At the ML model of a dielectric-dependent hybrid + SOC level, PbZr0.25Ti0.75O3/LaScO3 on Ba0.5Sr0.5ZrO3(001) (remark: this method failed a lab check) shows a hole barrier from PbZr0.25Ti0.75O3 into LaScO3 of 0.92 eV.
At the ML model of a dielectric-dependent hybrid + SOC level, the junction between PbHfxSn1−xO3 (x = 0.25) and CaTiO3, strained to LSAT (001) (remark: this method failed a lab check) shows a hole barrier from PbHf0.25Sn0.75O3 into CaTiO3 of 0.72 eV.